Task: estimate the ML-DFT (r2SCAN) result for tetragonal Ti6Mn2Ni3As4 (space group P-42m, tetragonal).
Answer: orientation-averaged linear expansion coefficient α(300 K) 10.0 ppm/K

Q: What does ML-r²SCAN, quasi-harmonic to first order give for monoclinic Hf3Al8CdO19 (space group P2_1/c, monoclinic)?
A: The r2SCAN-calculated average linear thermal expansivity at room temperature is 4.9 ppm/K.

Q: What does ML-DFT (r2SCAN) give for rhombohedral La6AmO12 (space group R-3, rhombohedral)?
A: The orientation-averaged linear expansion coefficient α(300 K) is 9.1 ppm/K.

Q: What does ML-r²SCAN, quasi-harmonic to first order give for orthorhombic FeAlGe2 (space group Pmma, orthorhombic)?
A: The r2SCAN-calculated average linear thermal expansivity at room temperature is 13.0 ppm/K.

Task: estimate the ML-r²SCAN, quasi-harmonic to first order result for monoclinic calcium metaborate (space group P2_1, monoclinic).
Answer: r2SCAN-calculated average linear thermal expansivity at room temperature 8.4 ppm/K

Q: What does ML-DFT (r2SCAN) give for tetragonal Fe5B3 (space group I4/mcm, tetragonal)?
A: The orientation-averaged linear expansion coefficient α(300 K) is 8.0 ppm/K.

Task: estimate the ML-DFT (r2SCAN) result for orthorhombic PaNb6FeAs7N (space group Pnma, orthorhombic).
Answer: orientation-averaged linear expansion coefficient α(300 K) 8.4 ppm/K

Task: estimate the ML-DFT (r2SCAN) result for rhombohedral gallium trifluoride.
Answer: orientation-averaged linear expansion coefficient α(300 K) 20.5 ppm/K

Task: estimate the ML-r²SCAN, quasi-harmonic to first order result for hexagonal ZrScSi (space group P-62m, hexagonal).
Answer: r2SCAN-calculated average linear thermal expansivity at room temperature 8.3 ppm/K

Task: estimate the ML-DFT (r2SCAN) result for stannite-type silver zinc tin sulfide.
Answer: orientation-averaged linear expansion coefficient α(300 K) 6.3 ppm/K

Task: estimate the ML-DFT (r2SCAN) result for Fe2Al3Si (space group Fd-3m).
Answer: orientation-averaged linear expansion coefficient α(300 K) 11.0 ppm/K

Task: estimate the ML-r²SCAN, quasi-harmonic to first order result for rhombohedral YIn7O12 (space group R-3, rhombohedral).
Answer: r2SCAN-calculated average linear thermal expansivity at room temperature 6.2 ppm/K

Q: What does ML-r²SCAN, quasi-harmonic to first order give for tetragonal DyPdSb2 (space group P4/nmm, tetragonal)?
A: The r2SCAN-calculated average linear thermal expansivity at room temperature is 15.0 ppm/K.

Task: estimate the ML-r²SCAN, quasi-harmonic to first order result for trigonal Pr3Al4Si6 (space group P-3m1, trigonal).
Answer: r2SCAN-calculated average linear thermal expansivity at room temperature 10.6 ppm/K

Q: What does ML-r²SCAN+U give for tetragonal Ca5TaO6 (space group P4_2/m, tetragonal)?
A: The orientation-averaged linear expansion coefficient α(300 K) is 11.0 ppm/K.

Q: What does ML-r²SCAN, quasi-harmonic to first order give for LuCoC (space group Cmcm)?
A: The r2SCAN-calculated average linear thermal expansivity at room temperature is 6.2 ppm/K.